Estimates, from a fitted model

The reference value for the ML-estimated indentation hardness of SrIn₁.₉₂Al₀.₀₈Se₄ is 1.00 GPa.
Product: CoTm2O4
ML-estimated hardness: 6.2 GPa
For the model, Cmcm SrInCuS3 gets an ML-estimated hardness of 0.86 GPa.